Task: estimate the ML-r²SCAN with HSE06 band edges result for Al replacing Be (Al(Be)) in Mg₂BeSe₂S [Cmc2₁, #36] (remark: further charges may be stable).
Answer: transition level above valence band (+1/0) 3.81 eV

Q: What does ML-r²SCAN with HSE06 band edges give for Pb replacing Tl (Pb(Tl)) in Bi₂₅TlO₃₉ [P1, #1] (remark: further charges may be stable)?
A: The transition level above valence band (+1/0) is 1.84 eV.

Task: estimate the ML-r²SCAN with HSE06 band edges result for vanadium replacing Zr in Lu₂ZrO₅ [Cmcm, #63] (remark: further charges may be stable).
Answer: transition level above valence band (+1/0) 2.54 eV

Task: estimate the ML-DD-RSH-CAM result for a H interstitial (Hᵢ) in Bi₂AsS₂ [C2/m, #12] (remark: further charges may be stable).
Answer: transition level above valence band (+1/0) 0.58 eV

Task: estimate the ML-r²SCAN with HSE06 band edges result for F replacing O (F(O)) in Al₃O₃N [R3̄m, #166] (remark: further charges may be stable).
Answer: transition level above valence band (+1/0) 5.53 eV

Task: estimate the ML-r²SCAN+rVV10 with HSE06 band edges result for antisite Be on the S sublattice (Be(S)) in BeGa₄S₇ [Imm2, #44] (remark: further charges may be stable).
Answer: transition level above valence band (+1/0) 1.47 eV

Task: estimate the ML-HSE result for N replacing In (N(In)) in MgZrIrIn [F4̄3m, #216] (remark: further charges may be stable).
Answer: transition level above valence band (+1/0) 0.16 eV

Task: estimate the ML-HSE result for antisite P on the K sublattice (P(K)) in K₂Na₂BeP₂ [C2/m, #12] (remark: further charges may be stable).
Answer: transition level above valence band (+1/0) 0.60 eV

Q: What does ML-r²SCAN with HSE06 band edges give for Nb replacing Si (Nb(Si)) in ordered ZnSiAs₀.₅P₁.₅ [C2, #5] (remark: further charges may be stable)?
A: The transition level above valence band (+1/0) is 0.66 eV.

Q: What does ML-r²SCAN with HSE06 band edges give for Ga on O's site in Sr2LaTaO6 [P2221] (remark: further charges may be stable)?
A: The transition level above valence band (+1/0) is 3.65 eV.

Q: What does ML-DD-RSH-CAM give for C replacing O (C(O)) in La₃PO₃ [C2/m, #12] (remark: further charges may be stable)?
A: The transition level above valence band (+1/0) is 0.49 eV.

Q: What does ML-HSE give for Sn vacancy in SrAu2SnS4 [I222] (remark: further charges may be stable)?
A: The transition level above valence band (+1/0) is 0.18 eV.

Task: estimate the ML-r²SCAN with HSE06 band edges result for Co replacing Cu (Co(Cu)) in La₃CuGeS₇ [P6₃, #173] (remark: further charges may be stable).
Answer: transition level above valence band (+1/0) 1.59 eV

Q: What does ML-r²SCAN with HSE06 band edges give for F replacing O (F(O)) in RbDyO₂ [R3̄m, #166] (remark: further charges may be stable; 4f levels left out)?
A: The transition level above valence band (+1/0) is 5.08 eV.

Task: estimate the ML-r²SCAN with HSE06 band edges result for Mg on Na's site in Na3Sn2ClF6 [R-3c] (remark: further charges may be stable).
Answer: transition level above valence band (+1/0) 3.30 eV

Task: estimate the ML-DD-RSH-CAM result for Si replacing B (Si(B)) in Ba₃(BO₃)P [P6₃/mmc, #194] (remark: further charges may be stable).
Answer: transition level above valence band (+1/0) 1.04 eV